Q: What does ML-DD-RSH-CAM with spin-orbit coupling give for CsSeO2F (space group P21/c)?
A: The estimated energy band gap is 8.09 eV.

Task: estimate the ML-r2SCAN meta-GGA result for a pair of Rh_As and As_Rh antisite defects in RhAs2 (space group Pnnm) (charge: 0).
Answer: swap energy ΔE_swap for two nearby atoms 3.42 eV

Task: estimate the ML-r²SCAN+U result for Ir4CoFe3O12 (space group P-1).
Answer: estimated energy band gap 0.54 eV

Q: What does ML-r²SCAN+rVV10 give for amorphous boron zinc tin oxide (Zn/(B+Zn+Sn) = 0.31, Sn/(B+Zn+Sn) = 0.05) (remark: a learned potential made the glass)?
A: The dens. is 3.40 g cm⁻³.

Task: estimate the ML-r²SCAN+rVV10 result for Tl(0001) on TiSi2(111) (C49 structure) (remark: this method failed a lab check).
Answer: interface separation energy 1.04 J/m2

Q: What does ML-r²SCAN with hybrid band edges give for amorphous Hf0.7Nb0.3O1.56N0.39 on 4H-SiC (remark: a learned potential made the glass; this method failed a lab check)?
A: The electron injection barrier is -0.32 eV.

Task: estimate the ML-r2SCAN meta-GGA result for Mn4As3 (space group I4/mmm).
Answer: shear modulus μ 35.2 GPa

Q: What does ML-r2SCAN meta-GGA give for the (110) surface of Sm4MgRh (space group F-43m)?
A: The γ_surf is 1.06 J/m2.

Q: What does ML-r2SCAN meta-GGA give for LiTbTe2 (space group R-3m) (remark: without LO-TO splitting)?
A: The maximum zone-center phonon frequency (no LO-TO splitting) is 210 cm⁻¹.

Task: estimate the ML-r²SCAN+rVV10 result for BL MnCaP2Se6 (remark: this method failed a lab check).
Answer: separation energy per unit area 0.243 J/m2

Task: estimate the ML-r²SCAN+rVV10 with HSE06 band edges result for P63/mmc K3P(10-10) on P21/m In6S7(100).
Answer: barrier height for holes going from K3P to In6S7 0.20 eV

Q: What does ML-r²SCAN+rVV10 give for Zr(0001) (P63/mmc)/Mg2NF(100) (I41/amd) (remark: this method failed a lab check)?
A: The work of separation per unit area is 1.72 J/m2.

Task: estimate the ML-r2SCAN meta-GGA result for amorphous Co–Ta–Si (74 at.% Co, 21 at.% Ta and 5 at.% Si) (remark: a learned potential made the glass).
Answer: E_form 0.01 eV/atom

Q: What does ML-r²SCAN+U give for Cs2LiFe(AsO4)2 (space group Pc)?
A: The estimated energy band gap is 3.02 eV.

Task: estimate the ML-r²SCAN+rVV10 result for SnS8O15 (space group P-421c).
Answer: effective mass (holes) 8.1 m_e

Q: What does ML-r2SCAN meta-GGA give for HfTm3P4 (space group P3m1) (remark: 4f levels left out)?
A: The estimated energy band gap is 0.00 eV.